According to ML-HSE06, a Si vacancy in Sr$_{3}$MgSiS$_{5}$O (C2/c) (remark: further charges may be stable) has a (+/0) thermodynamic transition level above the valence band edge of 1.32 eV.
At the ML-r²SCAN with HSE06 band edges level, Al on Zn's site in Rb2ZnH4 (Pnma) (remark: further charges may be stable) shows a (+/0) thermodynamic transition level above the valence band edge of 4.09 eV.
At the ML-r²SCAN with HSE06 band edges level, F replacing O in Ca$_{3}$Al$_{3}$NbSi$_{2}$O$_{14}$ (P321) (remark: further charges may be stable) shows a (+/0) thermodynamic transition level above the valence band edge of 4.48 eV.
According to ML-r²SCAN with HSE06 band edges, an O vacancy in Sr$_{2}$Mg(BO$_{3}$)$_{2}$ (R$\bar{3}$m) (remark: further charges may be stable) has a (+/0) thermodynamic transition level above the valence band edge of 3.30 eV.
At the ML-r²SCAN+rVV10 with HSE06 band edges level, a Se self-interstitial in Ba$_{5}$GeSe$_{6}$ (C2/m) (remark: further charges may be stable) shows a (+/0) thermodynamic transition level above the valence band edge of 0.59 eV.
At the ML-r²SCAN+rVV10 with HSE06 band edges level, interstitial Hg in MgHg3As16 (P1) (remark: further charges may be stable) shows a (+/0) thermodynamic transition level above the valence band edge of 0.75 eV.
According to ML-r²SCAN with HSE06 band edges, P on Si's site in SiS2 (P21/c) (remark: further charges may be stable) has a (+/0) thermodynamic transition level above the valence band edge of 2.50 eV.
According to ML-HSE06, Yb on Ca's site in K2Ca6YbBi3P2 (Pm) (remark: further charges may be stable) has a (+/0) thermodynamic transition level above the valence band edge of 0.26 eV.
According to ML-HSE06, the H interstitial in Rb$_{10}$Si$_{4}$O$_{13}$ (P$\bar{1}$) (remark: further charges may be stable) has a (+/0) thermodynamic transition level above the valence band edge of 3.48 eV.
At the ML-DD-RSH-CAM level, a Se antisite on the Ba site in TlBaPSe$_{4}$ (P2$_{1}$/m) (remark: further charges may be stable) shows a (+/0) thermodynamic transition level above the valence band edge of 0.46 eV.
According to ML-HSE06, F replacing O in ordered Hf$_{0.875}$Zr$_{0.125}$O$_{2}$ (P1) (remark: further charges may be stable) has a (+/0) thermodynamic transition level above the valence band edge of 5.26 eV.
According to ML-r²SCAN with HSE06 band edges, F replacing S in SrS (Fm$\bar{3}$m) (remark: further charges may be stable) has a (+/0) thermodynamic transition level above the valence band edge of 3.39 eV.
At the ML-DD-RSH-CAM level, an O vacancy in GdSn$_{22}$SbO$_{48}$ (Cmm2) (remark: further charges may be stable) shows a (+/0) thermodynamic transition level above the valence band edge of 3.49 eV.
According to ML-r²SCAN with HSE06 band edges, N replacing O in Ti$_{3}$Sn$_{7}$O$_{20}$ (Cmmm) (remark: further charges may be stable) has a (+/0) thermodynamic transition level above the valence band edge of 0.44 eV.
According to ML-r²SCAN+rVV10 with HSE06 band edges, the H interstitial in InAs (F$\bar{4}$3m) (remark: further charges may be stable) has a (+/0) thermodynamic transition level above the valence band edge of 0.42 eV.
At the ML-r²SCAN+rVV10 with HSE06 band edges level, a Se self-interstitial in ordered Cd$_{0.25}$Zn$_{0.75}$Se (P$\bar{4}$m2) (remark: further charges may be stable) shows a (+/0) thermodynamic transition level above the valence band edge of 0.32 eV.
At the ML-r²SCAN with HSE06 band edges level, Mg replacing Cu in ordered CuGa$_{0.5}$Al$_{0.5}$SeS (C2) (remark: further charges may be stable) shows a (+/0) thermodynamic transition level above the valence band edge of 2.09 eV.
At the ML-DD-RSH-CAM level, a Se antisite on the Be site in HgBeSe$_{2}$ (Pmc2$_{1}$) (remark: further charges may be stable) shows a (+/0) thermodynamic transition level above the valence band edge of 0.47 eV.
At the ML-HSE06 level, an O self-interstitial in ordered Cs$_{0.5}$Rb$_{0.5}$Sb$_{3}$O$_{8}$ (I222) (remark: further charges may be stable) shows a (+/0) thermodynamic transition level above the valence band edge of 1.78 eV.
At the ML-HSE06 level, Co on Zn's site in La2ZnTiO6 (P21/c) (remark: further charges may be stable) shows a (+/0) thermodynamic transition level above the valence band edge of 1.71 eV.
According to ML-r²SCAN with HSE06 band edges, interstitial H in MgMoO4 (C2/m) (remark: further charges may be stable) has a (+/0) thermodynamic transition level above the valence band edge of 3.60 eV.
According to ML-r²SCAN with HSE06 band edges, Co replacing Ge in BaCu$_{2}$GeS$_{4}$ (P3$_{1}$21) (remark: further charges may be stable) has a (+/0) thermodynamic transition level above the valence band edge of 0.36 eV.
According to ML-DD-RSH-CAM, Br replacing Se in SiSe$_{2}$ (P2$_{1}$/c) (remark: further charges may be stable) has a (+/0) thermodynamic transition level above the valence band edge of 2.40 eV.
At the ML-HSE06 level, Er replacing Ca in CaHo$_{2}$ZrN$_{4}$ (I4/mmm) (remark: further charges may be stable; 4f levels left out) shows a (+/0) thermodynamic transition level above the valence band edge of 1.07 eV.